These calculated values have been blurred a little, so none is exact

At the approximate hybrid DFT (HSE06) level, La on Hf's site next to Sc on Hf's site in HfO2 in Pca21 (remark: the host may rearrange around La_Hf–Sc_Hf(+1); the host may rearrange around La_Hf(+1)) shows a pairing energy (isolated defects minus complex) for La_Hf^{+1} + Sc_Hf^{0} ⇌ (La_Hf-Sc_Hf)^{+1} of 0.7 eV.